ML-r2SCAN predicts that the (001) surface of Hf2PtSi2 (Immm) has a scalar surface stress ½ Tr f (positive if tensile) of 1.91 N/m.
ML-r2SCAN+U gives the (411) facet of InO₄W (#220) a scalar surface stress ½ Tr f (positive if tensile) of 0.63 N/m.
ML-r2SCAN predicts that the (101̄4) facet of CeH₆Ru (#166) has a scalar surface stress ½ Tr f (positive if tensile) of 1.06 N/m.
ML-r2SCAN predicts that the (0001) facet of Si₂V (#181) has a scalar surface stress ½ Tr f (positive if tensile) of 3.63 N/m.